Estimated by a model fitted to DFT

Formula  Functional  Remark  Result
V8N (110) (P42/mnm) on Hf3Al3C5 (0001) (P63/mmc)  ML-predicted r²SCAN+rVV10  -  work of separation per unit area 3.5 J m-2
Fm-3m Pt(111) on P213 RhSi(111)  ML-predicted r²SCAN+rVV10  -  work of separation per unit area 3.9 J m-2
Ti2N (111) (P42/mnm) on ZrOS (100) (P213)  ML-predicted r²SCAN+rVV10  this method failed a lab check: work of separation  work of separation per unit area 3 J m-2
MgAg (110) (Pm-3m) on GaAs (110) (F-43m)  ML-predicted r²SCAN+rVV10  this method failed a lab check: work of separation  work of separation per unit area 1.3 J m-2
C (100) (Fd-3m) on Sr3Sn2O7 (100) (Cmcm)  ML-predicted r²SCAN+rVV10  -  work of separation per unit area 1.6 J m-2
CuTe (001) (Pmmn) on La2BiO2 (101) (I4/mmm)  ML-predicted r²SCAN+rVV10  -  work of separation per unit area 0.7 J m-2
Fd-3m YNi2(111) on I4/mmm Pa(110)  ML-predicted r²SCAN+rVV10  -  work of separation per unit area 3.6 J m-2
Fm-3m Th(100) on Pnma SrHfO3(010)  ML-predicted r²SCAN+rVV10  this method failed a lab check: work of separation  work of separation per unit area 1.4 J m-2
TaS2 (0001) (P63/mmc) on Ge (111) (Fd-3m)  ML-predicted r²SCAN+rVV10  this method failed a lab check: work of separation  work of separation per unit area 1.1 J m-2
Pm-3m Fe4N(111) on P63/mmc Ti2AlC(0001)  ML-predicted r²SCAN+rVV10  -  work of separation per unit area 5.2 J m-2
R-3m Th3N4(0001) on Pnma YCuS2(001)  ML-predicted r²SCAN+rVV10  -  work of separation per unit area 0.9 J m-2
Ta4AlC3 (0001) (P63/mmc) on KErTe2 (10-14) (R-3m)  ML-predicted r²SCAN+rVV10  this method failed a lab check: work of separation  work of separation per unit area 1.5 J m-2
Mo (110) (Im-3m) on Bi4Te3 (10-14) (R-3m)  ML-predicted r²SCAN+rVV10  this method failed a lab check: work of separation  work of separation per unit area 2.6 J m-2
HfRu (110) (Pm-3m) on Zr (0001) (P63/mmc)  ML-predicted r²SCAN+rVV10  -  work of separation per unit area 4.1 J m-2
Sn (110) (I41/amd) on BAs (110) (F-43m)  ML-predicted r²SCAN+rVV10  this method failed a lab check: work of separation  work of separation per unit area 1.2 J m-2
Sn (100) on top of fluorite-structured PbF2 (111)  ML-predicted r²SCAN+rVV10  this method failed a lab check: a work of adhesion's change between two substrates  interface separation energy 0.4 J m-2